| crystal | symmetry | case | method | remark | result |
|---|---|---|---|---|---|
| K0.5Ag0.5TaO3/LaGaO3 on SrZr0.25Ti0.75O3(001) | - | - | an ML model of a dielectric-dependent hybrid + spin-orbit coupling | this method failed a lab check | valence band step from LaGaO3 to K0.5Ag0.5TaO3 0.30 eV |
| WOsSi4 | Pmmn | - | ML-DFT (r2SCAN) | - | estimated bandgap 0.00 eV |
| teepleite (Na2[B(OH)4]Cl) | - | - | ML-DFT (PBEsol) | - | bulk elastic modulus 36.1 GPa |
| amorphous Ta0.8Lu0.2O2.3 on 4H-SiC | - | - | ML-r2SCAN with hybrid band edges | a learned potential made the glass; this method failed a lab check | conduction band step from 4H-SiC to Ta0.8Lu0.2O2.3 0.35 eV |
| ZnNbF6 | C2/m | - | ML-r2SCAN and HSE06 | - | static relative permittivity 6.9 |
| BiAlIr2S6 | P2_1/m | Ir antisite on the Al site, in the growth that favours it most | ML-r2SCAN with HSE06 band edges | further charges may be stable | energy of defect formation with the Fermi level at the gap centre 1.68 eV |
| LaAu6Sb2 | P3m1 | (11-20) surface plane | ML-RPBE | - | RPBE-calculated hydrogen adsorption energy ΔE_H* 0.12 eV |
| amorphous Si0.66Ta0.32Al0.02O1.284N0.577 | - | - | ML-DFT (r2SCAN) | a learned potential made the glass | formation energy per atom -2.24 eV/atom |
| amorphous Si95Al5 oxynitride with 71% N | - | - | ML-r2SCAN+rVV10 | a learned potential made the glass | Young's modulus E 210 GPa |
| F-43m AlP(110) on Pmc21 ScAlN2(010) [wurtzite (10-10)] | - | - | ML-r2SCAN+rVV10 | this method failed a lab check | ideal work of separation (W_sep) 1.80 J/m² |
| cubic YPtSb(100)/tetragonal Cu2HgGeS4(110) heterojunction | - | - | ML-r2SCAN+rVV10 with HSE06 band edges | - | valence band step from Cu2HgGeS4 to YPtSb 0.96 eV |
| Mg(0001)–NbB(010) interface | - | - | ML-r2SCAN+rVV10 | this method failed a lab check | separation work 2.63 J/m² |
| GdBN2 | R-3c | - | ML-GW (G0W0 from r2SCAN) | - | estimated bandgap 3.77 eV |
| Bi2TeSe2 | R-3m | - | ML-r2SCAN, with PBEsol+U's ε∞ | - | static relative permittivity 85 |
| Ho4P2Te3 | Imm2 | temperature: 300 | ML-r2SCAN+rVV10 | - | direction-averaged phonon thermal conductivity of the isotopically pure crystal at room temperature from the Boltzmann transport equation with r2SCAN 4.2 W/m-K |
| La2Rh16Mo | R3m | - | ML-DFT (r2SCAN) | - | free-carrier plasma frequency 3.60 eV |
| interface of ZnSSe (Se fraction 0.5625) with ZnSSe (Se fraction 0.3125), strained to ZnS0.6875Se0.3125 (001) | - | - | ML-HSE06 + spin-orbit coupling | this method failed a lab check | valence band step from ZnS0.6875Se0.3125 to ZnS0.4375Se0.5625 0.19 eV |
| BaCaPd2 | P4/m | - | ML-DFT (r2SCAN) | - | free-carrier plasma frequency 1.98 eV |
| LaGa6Ag2Au | I-43m | - | ML-DFT (r2SCAN) | - | heat of formation -0.24 eV/atom |
| La7Pd3 | P6_3mc | - | ML-DFT (r2SCAN) | - | intrinsic resistivity at 300 K 310 uOhm cm |
| Ge2TeS | Pmc21 | (100) surface, from the bulk band edges | ML-hybrid DFT (HSE06) | - | VBM depth below vacuum 4.67 eV |
| TiCo2P2 | I4/mmm | - | ML-DFT (r2SCAN) | - | bulk elastic modulus 216 GPa |
| interface of InGaAs (In fraction 0.4375) with Al0.1875Ga0.8125As0.625P0.375, strained to GaAs (001) | - | - | ML-HSE06 + spin-orbit coupling | this method failed a lab check | valence band step from Al0.1875Ga0.8125As0.625P0.375 to In0.4375Ga0.5625As 0.38 eV |
| amorphous SiO2/HfO2 stack with an oxide layer whose cations are 50% ytterbium and 50% zirconium at a combined areal density of 3.6×10¹⁴ cm⁻² | - | - | ML-DFT (r2SCAN) | a learned potential made the glass; this method failed a lab check; the HfO2 is largely crystalline | change in threshold voltage -0.148 V |
| Hf2TiRh | P4/mmm | - | ML-DFT (r2SCAN) | - | free-carrier plasma frequency 3.27 eV |
| Eu(OH)2Cl | P2_1/m | (101) surface plane | ML-DFT (r2SCAN) | - | surface energy σ 0.40 J/m² |
| monolayer ZrS3 on AuIn2(111) | - | - | ML-r2SCAN+rVV10 with HSE06 band edges | this method failed a lab check | φ_Bn 0.10 eV |
| Al2O3 with an AuCr overlayer | - | - | ML-DFT (r2SCAN) | a learned potential made the glass; this method failed a lab check | effective work function 4.53 eV |
| Si channel with a Si0.9Zr0.1O1.71N0.19 dielectric | - | - | ML-r2SCAN with hybrid band edges | a learned potential made the glass; this method failed a lab check | conduction band step from Si to Si0.9Zr0.1O1.71N0.19 2.60 eV |
| ZrO2 with a La3Mg overlayer, with 4.5 O/nm² at the interface | - | - | ML-DFT (r2SCAN) | a learned potential made the glass; this method failed a lab check | effective work function 3.49 eV |
| Ca3CdTe4 | P4/mmm | (111) surface, from the bulk band edges | ML-r2SCAN+rVV10 | - | VBM depth below vacuum 4.67 eV |
| amorphous As54Ti46 oxynitride with 39% N | - | - | an ML model of a learned potential | - | dens. 4.37 g/cm³ |